Output of a DFT surrogate

Calculations on Li<sub>2</sub>AgAl<sub>2</sub> in R-3m with ML-r²SCAN yield a mean interband ε2 from 800 to 2500 nm of 13.
Calculations on In<sub>3</sub>Au<sub>7</sub>Al<sub>2</sub> in P2/m with ML-r²SCAN yield a mean interband ε2 from 800 to 2500 nm of 61.
Calculations on Sc<sub>6</sub>PdAs<sub>2</sub> in P-62m with ML-r²SCAN yield a mean interband ε2 from 800 to 2500 nm of 28.
With ML-r²SCAN, we obtain for Ba<sub>2</sub>Pd<sub>4</sub>InSb<sub>3</sub> in P-4m2 a mean interband ε2 from 800 to 2500 nm of 27.
With ML-r²SCAN, we obtain for Y3Rh4Zn in P4/mmm a mean interband ε2 from 800 to 2500 nm of 37.
With ML-r²SCAN, we obtain for CaRuZn<sub>3</sub> in Pm-3m a mean interband ε2 from 800 to 2500 nm of 22.
With ML-r²SCAN, we obtain for Ca<sub>5</sub>Ag<sub>2</sub>In in I4/mcm a mean interband ε2 from 800 to 2500 nm of 38.
Calculations on Ba<sub>2</sub>CuAu<sub>3</sub>Al<sub>4</sub> in P-4m2 with ML-r²SCAN yield a mean interband ε2 from 800 to 2500 nm of 37.
Calculations on Pd<sub>5</sub>Cu<sub>5</sub>Ga<sub>2</sub> in C2/m with ML-r²SCAN yield a mean interband ε2 from 800 to 2500 nm of 38.
With ML-r²SCAN, we obtain for Sc<sub>2</sub>CuAu<sub>16</sub> in R3m a mean interband ε2 from 800 to 2500 nm of 48.
With ML-r²SCAN, we obtain for Sc<sub>4</sub>RuInGa<sub>2</sub> in R-3m a mean interband ε2 from 800 to 2500 nm of 33.
With ML-r²SCAN, we obtain for Ta<sub>2</sub>La in I4/mmm a mean interband ε2 from 800 to 2500 nm of 43.
Calculations on Sb<sub>7</sub>As<sub>2</sub>P<sub>2</sub> in Imm2 with ML-r²SCAN yield a mean interband ε2 from 800 to 2500 nm of 51.
With ML-r²SCAN, we obtain for Ta<sub>3</sub>Ga<sub>2</sub>As<sub>4</sub>O<sub>9</sub> in Pm a mean interband ε2 from 800 to 2500 nm of 5.
Calculations on Li<sub>4</sub>NiBi in C2/c with ML-r²SCAN yield a mean interband ε2 from 800 to 2500 nm of 18.
Calculations on La<sub>2</sub>ScSr<sub>3</sub>Sn<sub>4</sub> in P-4m2 with ML-r²SCAN yield a mean interband ε2 from 800 to 2500 nm of 15.